Learned estimates of DFT results for possibly hypothetical materials (not calculations):

crystal, symmetry, functional, κ_min [W/(m·K)]
hexagonal I1 K1 O16 Pb1 Rb2 W3, "P6_3mc, #186", ML-r2SCAN meta-GGA, 0.78